Estimates from a network trained on simulations for materials that may not exist (not first-principles results).

ML-r2SCAN+rVV10 with HSE06 band edges predicts that a beryllium vacancy defect in Ag₂BeSnSe₄ in I-42m (remark: further charges may be stable) has a (0/-) level relative to the valence band maximum of 0.17 eV.